# Approximate values from a learned model (not simulated directly)

## MnCl4 in Pnma
ML-r2SCAN+U+rVV10 results
conduction-band effective mass: 2.71 mₑ

## AgSc(SeO4)2 in C2/m
ML-r2SCANh results
ε(0): 9.5

## Ni2Zn3Ge (1 0 0) surface in Fd-3m
ML-r2SCAN+rVV10 results
surface formation energy: 1.50 J/m^2

## Ag3HfTe4 in P-43m
ML-r2SCAN+rVV10 results
remark: without LO-TO splitting
top zone-centre optical mode: 199 cm^-1

## Hf5VCu6In4Al2 in C2, neutral In vacancy (Vac_In), In-rich chemical potentials
ML-DFT-r2SCAN results
formation energy: 2.84 eV

## PbHfO3/SrZr0.5Sn0.5O3 on Sr0.5Pb0.5HfO3(001)
an ML model of a dielectric-dependent hybrid + spin-orbit coupling results
remark: this method failed a lab check
valence band lineup (PbHfO3 measured from SrZr0.5Sn0.5O3): 1.38 eV

## a-Y2Zn2O5/Ge
ML-r2SCAN with hybrid band edges results
remark: a learned potential made the glass; this method failed a lab check
conduction band lineup (Y2Zn2O5 measured from Ge): 1.43 eV

## Ba2AuN in R-3m
ML-DFT-HSE06 results
high-frequency relative permittivity: 9.1

## Zn2Fe3N3 in P6_3/mmc
ML-DFT-r2SCAN results
ΔHf: 0.02 eV atom⁻¹

## Sc6NiBi2 in P-62m
ML-r2SCAN+rVV10 results
shear modulus: 42.0 GPa

## amorphous Al72Ti25La3 oxide
ML-r2SCAN with HSE06's shift results
remark: a learned potential made the glass; this method failed a lab check
estimated band gap energy by the Tauc method: 4.39 eV

## Sc3Si5 contact to SiGe (110)
ML-DFT-r2SCAN results
interface energy E_int: 0.67 J/m^2

## Ca3DyGe4Pd8 in P4/mmm
ML-DFT-r2SCAN results
Drude plasma frequency: 4.17 eV

## CrIn2Co3Te18 in Cmmm
ML-DFT-r2SCAN results
shear modulus: 20.2 GPa

## Si3Ge2Se10 in I4/m
ML-DFT-HSE06 results
high-frequency relative permittivity: 5.18

## HfFe2Pt9 in P4/mmm, neutral Fe vacancy (V_Fe), Fe-rich chemical potentials
ML-DFT-r2SCAN results
formation energy: 1.56 eV